GaAs0.3125Sb0.6875/Si0.125Ge0.75Sn0.125 on GaAs(001) was studied in ML-HSE06+SOC, where its estimated second layer's gap equals 0.497 eV.

Within ML-HSE06+SOC, AlxGa1−xAs (x = 0.5625)/In0.4375Al0.5Ga0.0625P on Al0.3125Ga0.6875As(001) is found to have an estimated second layer's gap of 2.17 eV.

CdSe0.6875Te0.3125/Zn0.5Cd0.5Te on CdTe(001) was studied in ML-HSE06+SOC, where its estimated second layer's gap equals 1.33 eV.

Within ML-HSE06+SOC, InP1−xSbx (x = 0.125)/CdxMg1−xSe (x = 0.8125) on GaSb(001) is found to have an estimated second layer's gap of 1.68 eV.

Within ML-HSE06+SOC, AlAs1−xPx (x = 0.1875)/In0.625Al0.125Ga0.25As0.25P0.75 on Si(001) is found to have an estimated second layer's gap of 1.30 eV.

InxGa1−xAs (x = 0.5625)/Al0.8125Ga0.1875As0.625Sb0.375 on InP(001) was studied in ML-HSE06+SOC, where its estimated second layer's gap equals 1.52 eV.

Within ML-HSE06+SOC, Hg0.6875Zn0.1875Mg0.125S0.0625Te0.9375/InSb on InSb(110) is found to have an estimated second layer's gap of 0.081 eV.

Within ML-HSE06+SOC, In0.3125Ga0.6875As0.375P0.625/Al0.3125Ga0.6875As0.5P0.5 on GaAs(110) is found to have an estimated second layer's gap of 1.91 eV.

InAs/Hg0.125Mg0.875Se on InAs0.9375Sb0.0625(001) was studied in ML-HSE06+SOC, where its estimated second layer's gap equals 2.43 eV.

Within ML-HSE06+SOC, In0.25Ga0.75As0.75Sb0.25/InxGa1−xAs (x = 0.625) on InP(001) is found to have an estimated second layer's gap of 0.524 eV.

InN/In0.125Ga0.875Sb on InP(001) was studied in ML-HSE06+SOC, where its estimated second layer's gap equals 0.535 eV.

Within ML-HSE06+SOC, In0.3125Al0.6875As0.9375P0.0625/In0.8125Al0.1875As0.25P0.75 on GaAs(001) is found to have an estimated second layer's gap of 1.57 eV.

Within ML-HSE06+SOC, AlAs0.25Sb0.75/In0.125Al0.875Sb on InP(110) is found to have an estimated second layer's gap of 0.84 eV.

Within ML-HSE06+SOC, InxAl1−xAs (x = 0.8125)/Al0.375Ga0.625As0.6875P0.3125 on InAs(110) is found to have an estimated second layer's gap of 0.501 eV.

In0.5625Ga0.4375As/ZnTe on GaSb(001) was studied in ML-HSE06+SOC, where its estimated second layer's gap equals 1.90 eV.

AlxGa1−xN (x = 0.1875)/In0.25Al0.6875Ga0.0625N on In0.0625Ga0.9375N(0001) was studied in ML-HSE06+SOC, where its estimated second layer's gap equals 3.51 eV.